A fitted model's guesses:

At the ML-r2SCAN+rVV10 level, trigonal MnTiTe4 in P-3m1 shows a B0 of 30.8 GPa.
According to ML-r2SCAN+U+rVV10, tetragonal Rb3MnBr7 in P4/mbm has a conduction-band effective mass of 2.8 m_e.
According to ML-r2SCAN on a learned potential's paths, Y vacancy diffusion in orthorhombic Y16Si5B6 in Ima2 (path: the easiest) has a barrier height for migration of 0.97 eV.
According to ML-HSE06, orthorhombic KCuNpS3 in Cmcm has a high-frequency relative permittivity of 5.47.